Task: estimate the ML-HSE06 result for the (01-1) face of CaV2P4O14 [#2] (from the bulk band edges).
Answer: valence band maximum below the vacuum level 7.41 eV

Q: What does ML-r2SCAN+rVV10 give for B0.38Al0.31Mg0.31O1.345 glass (remark: a learned potential made the glass)?
A: The dens. is 2.66 g/cm^3.

Task: estimate the ML-HSE06 + SOC result for the interface of Zn0.6875Cd0.3125Se with In0.9375Ga0.0625P, pseudomorphic on Zn0.875Cd0.125Se(001) (remark: this method failed a lab check).
Answer: conduction band offset (In0.9375Ga0.0625P relative to Zn0.6875Cd0.3125Se) -0.04 eV

Q: What does ML-r2SCAN give for Sr3Ba6Na4Rb2Te12 [#123]?
A: The heat of formation is -1.76 eV/atom.

Q: What does ML-r2SCAN+U give for Sr6Ca6TiMn9O29 [P4/mmm]?
A: The plasma energy is 2.47 eV.

Task: estimate the ML-RPBE result for the (110) face of Ga2ZnKP3 [#40].
Answer: DFT-RPBE CO adsorption energy -0.23 eV

Q: What does ML-r2SCAN give for NpCe2Na3S6 [#12] (temperature: 300)?
A: The mean κ_lat at 300 K with no phonon–isotope scattering (r2SCAN phonon BTE) is 2.79 W/m·K.

Q: What does ML-r2SCAN+rVV10 with HSE06 band edges give for the interface between Mo(110) and Si3N4(0001) (α-silicon nitride type)?
A: The electron Schottky barrier is 3.74 eV.